## (010) orthorhombic AlSbIr₂Pd₈Pt₆ surface (I2₁2₁2₁)
ML-r2SCAN results
work function: 5.04 eV

## (010) orthorhombic ruthenium tin oxide Ru₇SnO₁₆ surface (Immm)
ML-RPBE results
adsorption energy of Cl by RPBE: -0.03 eV

## β-Ga₂O₃ (100) covered by Yb
ML-r2SCAN results
interface energy: -6.49 J/m²

## GaP (001) covered by PdGe
ML-r2SCAN results
interface energy: 0.96 J/m²

## orthorhombic calcium copper oxide CaCuO₂ (Pmmn)
ML-HSE06 results
electronic permittivity: 4.44

## Sr2BiF2 (I4/mmm)
ML-HSE06 results
predicted band gap: 0.00 eV

## amorphous Sb48Si5Te47
ML-HSE06 results
remark: a learned potential made the glass
predicted gap without tail states: 1.22 eV

## Co₀.₇₃Fe₀.₀₉Cr₀.₀₄B₀.₁₄ glass
ML-r2SCAN results
remark: a learned potential made the glass
density: 8.33 g/cm³

## tetragonal titanium molybdenum antimonide TiMoSb₃ (P-4c2)
ML-r2SCAN results
formation energy: -0.15 eV/atom

## rhombohedral lithium lanthanum telluride LiLaTe₂ (R-3m), Va_Te, in the growth that favours it most
ML-r²SCAN with HSE06 band edges results
remark: further charges may be stable
formation energy with Fermi level in mid gap: 0.55 eV

## orthorhombic lead chromium oxide Pb₃CrO₆ (Cmc2₁)
ML-r²SCAN+U results
shear modulus: 14.3 GPa

## rhombohedral calcium manganese plutonium oxide Ca₂MnPuO₆ (R-3), at 300 K
ML-r²SCAN+U results
isotopically pure lattice thermal conductivity: 3.4 W/(m K)